Surrogate-model predictions (not first-principles results)

When orthorhombic Ca2Zn5Al3 [Ibam] is calculated with ML-r²SCAN, the plasma energy is 5.4 eV.
We ran ML-r²SCAN on tetragonal Ta4NiGa [P4/mcc] and found that its plasma energy is 2.9 eV.
When monoclinic ThMg3Ge2 [C2/m] is calculated with ML-r²SCAN, the plasma energy is 2.8 eV.
When SrSm2YCo4Ni4 [Cm] is calculated with ML-r²SCAN, the plasma energy is 2.1 eV.
We ran ML-r²SCAN, from the Fermi surface on Ta3Te [Fm-3m] and found that its mean free-carrier plasma frequency ωpl is 5.8 eV.
When monoclinic Y6SbP2S3 [C2/m] is calculated with ML-r²SCAN, the plasma energy is 3.8 eV.
We ran ML-r²SCAN on orthorhombic YPt5In2 [Immm] and found that its plasma energy is 4.2 eV.
We ran ML-r²SCAN+rVV10 on rhombohedral BaCaPtAl [R3m] and found that its plasma energy is 3.3 eV.
We ran ML-r²SCAN+rVV10 on triclinic Mo2TcSe4 [P-1] and found that its plasma energy is 1.0 eV.
When trigonal CeY12In3Fe6Ag [P-3m1] is calculated with ML-r²SCAN, the plasma energy is 2.1 eV.
We ran ML-r²SCAN+rVV10 on tetragonal SrCuBiAs [P4/nmm] and found that its plasma energy is 5.4 eV.
We ran ML-r²SCAN on MgFe4Y8 [P6/mmm] and found that its plasma energy is 1.7 eV.